Approximate values from a learned model for real and hypothetical materials.

ML-HSE06 with spin–orbit coupling run on In0.5625Ga0.4375As/In0.25Al0.75As0.6875Sb0.3125 heterojunction grown on InAs(001) (remark: this method failed a lab check) finished: hole barrier from the first layer into the second = 0.09 eV
ML-r2SCAN run on RuBe3 (Pm-3n), neutral Ru vacancy defect (v_Ru), Ru-rich conditions finished: formation energy = 2.82 eV
ML-r2SCAN+rVV10 run on ZrGeSb3S2Br8 (Pbca) finished: electron effective mass = 2.07 m_e
ML-r2SCAN+rVV10 run on Nb3S4(10-10)/TiGe2(010) junction (remark: this method failed a lab check) finished: work of separation = 1.49 J/m²